These calculated values have been blurred a little, so none is exact

According to approximate HSE06, the nearest-neighbour pair of an interstitial N atom and Cl at a site normally held by C in 4H-SiC (remark: N_i can rearrange into a lower defect) has a binding energy (positive if they attract) (between neutral defects) of 3.15 eV.
At the approximate HSE06 level, a complex of S at a site normally held by O and one Ga atom in place of a host Si atom at nearest-neighbour separation in α-quartz SiO2 shows a charge transition level (0/-1) below the conduction band minimum of 4.62 eV.
According to approximate HSE06, a C atom at an interstitial site beside Bi at a Si site in c-Si (remark: the host may rearrange around Bi_Si–C_i(0); the host may rearrange around Bi_Si–C_i(-1)) has a 0/-1 charge-state transition energy above the VBM of 1.14 eV.
According to approximate HSE06, H at an interstitial site and the Al monovacancy side by side in zinc-blende AlAs (F-43m) (remark: v_Al–H_i can rearrange into a lower defect; v_Al can rearrange into a lower defect) has a binding energy for v_Al(-2) + H_i(+1) → v_Al–H_i(-1) of 2.35 eV.
According to approximate HSE06, a nearest-neighbor pair of N on the O site and Hf replacing an Al atom in theta-Al2O3 has a binding energy (positive if they attract) (Fermi level at mid-gap) of 1.05 eV.
At the approximate HSE06 level, a nearest-neighbor pair of a missing Ti atom and the O vacancy in tetragonal SrTiO3 (remark: sensitive to the host's soft mode; the perfect host can distort, which the reference lacks; the host may rearrange around v_O–v_Ti(0); the host may rearrange around v_Ti(0); v_Ti can rearrange into a lower defect) shows a E_B (neutral) of 5.35 eV.
At the approximate HSE06 level, a Ca_Al substitution next to Li substituting for Al in wurtzite AlN (P63mc) shows a -2/-3 charge-state transition energy above the VBM of 2.68 eV.
At the approximate HSE06 level, the 1NN complex of a single H interstitial with Si on the Zn sublattice in B4 ZnO shows a binding energy with the Fermi level at the conduction band's bottom of -0.23 eV.
According to approximate HSE06, the nearest-neighbour configuration of the Si monovacancy and interstitial H in zinc-blende SiGe (an ordered alloy) has a thermodynamic +1/0 level above the valence band of 0.17 eV.
At the approximate HSE06 level, a complex of the V_O defect and the Mg-on-Hf substitution at nearest-neighbour separation in polar orthorhombic HfO2 (remark: the host may rearrange around Mg_Hf(0)) shows a binding energy in the neutral charge state of 7.32 eV.
According to approximate HSE06, a nearest-neighbor pair of Ti at a Zr site and substitutional Sc on the Zr sublattice in monoclinic ZrO2 has a complex binding energy with E_F at the conduction band's bottom of -0.41 eV.
According to approximate HSE06, the C_O-W_Hf complex in HfZrO4 (Pc) (an ordered alloy) (remark: the host may rearrange around C_O–W_Hf(+8); C_O–W_Hf(+8) may not be converged; the host may rearrange around C_O–W_Hf(+6); C_O–W_Hf(+6) may not be converged) has a (+8/+6) level measured from the valence band maximum of 2.35 eV.
According to approximate HSE06, an empty Te lattice site immediately neighbouring a vacant Te site in cubic CdTe has a binding energy associated with v_Te(0) + v_Te(0) → v_Te–v_Te(0) of 0.33 eV.
According to approximate r2SCAN, vacancy-mediated silver diffusion in Ni (Fm-3m) (fcc, on Ni's site, paired with a vacancy of Ni) has a migration energy (in all three dimensions) of 1.01 eV.
According to approximate r2SCAN, ruthenium migration by the interstitial mechanism in YOF (R-3m) (rhombohedral, charge +1, unpaired electrons: 1) (remark: The lowest form's or the saddle's largest moves, in the smaller cell and then in HSE06, add up to over 0.8 Å, so HSE06's value is less sure) has a migration energy (within the (0 0 1) plane) of 3.46 eV.
According to approximate HSE06, a complex of Ga replacing a Sn atom and a Ga atom occupying a Sn site in litharge-type SnO has an equilibrium binding energy at the valence band's top of 1.11 eV.